Estimated by a model fitted to DFT

With ML-predicted r2SCAN+rVV10, we obtain for tetraindium triselenide (100) (Pnnm) on lithium fluoride (100) (Fm-3m) a work of separation of 0.32 J/m².
With ML-predicted r2SCAN+rVV10, we obtain for Au(001) on ZnWO4(010) (wolframite structure) (remark: this method failed a lab check: a work of adhesion's change between two substrates) a work of separation of 0.61 J/m².
With ML-predicted r2SCAN+rVV10, we obtain for beryllium telluride (110) (F-43m) on strontium hafnate (001) (Pnma) a work of separation of 1.76 J/m².
With ML-predicted r2SCAN+rVV10, we obtain for zirconium diselenide (0001) (P-3m1) on aluminum carbide (0001) (R-3m) a work of separation of 0.41 J/m².
Calculations on zirconium monogermanide (010) (Pnma) on ruthenium aluminide (110) (Pm-3m) with ML-predicted r2SCAN+rVV10 yield a work of separation of 3.72 J/m².
Calculations on R-3m KLaO2(0001) on P-31m InSiTe3(0001) with ML-predicted r2SCAN+rVV10 yield a work of separation of 0.46 J/m².
With ML-predicted r2SCAN+rVV10, we obtain for a platinum (111) coating on lanthanum hexaboride (111) (calcium hexaboride type) (remark: this method has passed no lab check, and failed one on pairs that react) a work of separation of 3.28 J/m².
Calculations on Fm-3m Rh(111) on F-43m Li2AgSb(110) with ML-predicted r2SCAN+rVV10 (remark: this method failed a lab check: work of separation) yield a work of separation of 2.63 J/m².
With ML-predicted r2SCAN+rVV10, we obtain for scandium antimonide (100) (Fm-3m) on TiRu (110) (Pm-3m) a work of separation of 2.67 J/m².
With ML-predicted r2SCAN+rVV10, we obtain for I41md TaP(103) on I41md TaAs(103) a work of separation of 2.49 J/m².
Calculations on Nb₂AlC (0001) (P6₃/mmc) on neodymium oxyselenide (0001) (P-3m1) with ML-predicted r2SCAN+rVV10 (remark: this method failed a lab check: work of separation) yield a work of separation of 2.13 J/m².
Calculations on vanadium phosphide (10-10) (P6₃/mmc) on SmRh (100) (Pm-3m) with ML-predicted r2SCAN+rVV10 yield a work of separation of 3.62 J/m².
Calculations on P3121 AlAsO4(0001) on Fm-3m Na2Te(111) with ML-predicted r2SCAN+rVV10 yield a work of separation of 1.09 J/m².
Calculations on PtCoO₂ (01-12) (R-3m) on SrN₆ (001) (Fddd) with ML-predicted r2SCAN+rVV10 (remark: this method failed a lab check: work of separation) yield a work of separation of 0.76 J/m².
With ML-predicted r2SCAN+rVV10, we obtain for vanadium diboride (10-11) (P6/mmm) on NbRh₃ (110) (Pm-3m) a work of separation of 4.19 J/m².
Calculations on YNi₂ (100) (Fd-3m) on lithium (110) (Im-3m) with ML-predicted r2SCAN+rVV10 yield a work of separation of 1.78 J/m².
Calculations on Pm-3m LiTl(100) on Pm-3m LaSn3(111) with ML-predicted r2SCAN+rVV10 yield a work of separation of 1.15 J/m².
Calculations on molybdenum monocarbide (10-11) (P-6m2) on dititanium oxide (01-11) (P-3m1) with ML-predicted r2SCAN+rVV10 yield a work of separation of 3.62 J/m².
Calculations on LuPd (100) (Pm-3m) on calcium magnesium nitride (10-11) (P-3m1) with ML-predicted r2SCAN+rVV10 (remark: this method failed a lab check: work of separation) yield a work of separation of 1.71 J/m².
With ML-predicted r2SCAN+rVV10, we obtain for Ba₂ZrS₄ (001) (I4/mmm) on Si₂CN₄ (100) (Aea2) a work of separation of 0.71 J/m².
With ML-predicted r2SCAN+rVV10, we obtain for Ti₃AlC (110) (Pm-3m) on silver aluminate (10-10) (P6₃/mmc) (remark: this method failed a lab check: work of separation) a work of separation of 3.49 J/m².
With ML-predicted r2SCAN+rVV10, we obtain for a calcium (001) coating on barium oxide (110) (rock salt type) (remark: this method failed a lab check: a work of adhesion's change between two substrates) a work of separation of 1.02 J/m².
Calculations on CuAu₃ (111) (Pm-3m) on ScAl₃N₄ (010) (Cm) [wurtzite (11-20)] with ML-predicted r2SCAN+rVV10 (remark: this method failed a lab check: work of separation) yield a work of separation of 1.62 J/m².
Calculations on a nickel (001) coating on iridium monosilicide (011) (MnP type) with ML-predicted r2SCAN+rVV10 (remark: this method has passed no lab check, and failed one on pairs that react) yield a work of separation of 3.76 J/m².
Calculations on dimolybdenum boride (211) (I4/mcm) on TbHg (110) (Pm-3m) with ML-predicted r2SCAN+rVV10 yield a work of separation of 3.07 J/m².
Calculations on Cd(0001) on PtSi(111) (MnP structure) with ML-predicted r2SCAN+rVV10 (remark: this method has passed no lab check, and failed one on pairs that react) yield a work of separation of 1.66 J/m².
Calculations on C2/m GaTe(20-1) on Pnma BiCuS2(001) with ML-predicted r2SCAN+rVV10 yield a work of separation of 0.26 J/m².
With ML-predicted r2SCAN+rVV10, we obtain for Pm-3m Ni3Ge(111) on P4/nmm Ta2Se(001) a work of separation of 0.89 J/m².
With ML-predicted r2SCAN+rVV10, we obtain for copper dialuminide (211) (I4/mcm) on YRh₂ (100) (Fd-3m) a work of separation of 3.96 J/m².
Calculations on Pm-3m HfRu(110) on P42/mnm ZnF2(110) with ML-predicted r2SCAN+rVV10 (remark: this method failed a lab check: work of separation) yield a work of separation of 1.61 J/m².
Calculations on P63/mmc MoTe2(0001) on Pnma CaH2(001) with ML-predicted r2SCAN+rVV10 yield a work of separation of 0.38 J/m².
With ML-predicted r2SCAN+rVV10, we obtain for CoGa (110) (Pm-3m) on magnesium heptaboride (010) (Imma) (remark: this method failed a lab check: work of separation) a work of separation of 2.23 J/m².